Crystal	Symmetry	Case	Method	Remark	Result
In(101)/β-gallia-structured Al2O3(100) interface	-	-	ML-r2SCAN+rVV10	this method failed a lab check	separation work 0.36 J/m²
InFe4CuO10	Cmmm	-	ML-r2SCAN	-	formation energy per atom -1.39 eV atom⁻¹
Li4Ta10In5B6	I4/m	-	ML-r2SCAN	-	ρ(300 K) 48 micro-ohm cm
amorphous germanium hafnium oxide (Hf/(Ge+Hf) = 0.1)	-	-	ML-r2SCAN+rVV10	a learned potential made the glass	formation energy per atom (E_form) -1.90 eV atom⁻¹
a-In0.48Zn0.38Zr0.07Bi0.07Ox	-	-	ML-r2SCAN	a learned potential made the glass	ε_s 16.9
Y(0001) on MgTiO3(10−14) (ilmenite structure)	-	-	ML-r2SCAN+rVV10	this method failed a lab check	separation work 2.21 J/m²
P-4m2 Ga2AsP(100) [zincblende (110)] on Pnma CaSnO3(100)	-	-	ML-r2SCAN+rVV10	this method failed a lab check	ideal work of separation (W_sep) 1.53 J/m²
InPPdSeO6	C2/m	at 300 K	ML-r2SCAN	-	lattice thermal conductivity κ_l in the absence of isotopic disorder 4.3 W/(m K)